Estimated by a model fitted to DFT

wurtzite GaN, Sb_Ga-Zn_Ga complex; estimated HSE06; binding energy (attraction positive) for Sb_Ga(+2) + Zn_Ga(-1) → Sb_Ga–Zn_Ga(+1): 0.94 eV
alpha-Al2O3 in R-3c, K_i interstitial beside Hf at an Al site; surrogate HSE06; binding energy of the +2 complex: -0.24 eV
4H-SiC, Te_C-Ni_i complex; ML-predicted HSE06; binding energy for Te_C(+1) + Ni_i(0) → Te_C–Ni_i(+1): 0.84 eV
monoclinic HfO2, interstitial Be next to interstitial Ni; ML-estimated HSE06; binding energy (positive if they attract) (Be_i(0) + Ni_i(0) → Be_i–Ni_i(0)): 0.55 eV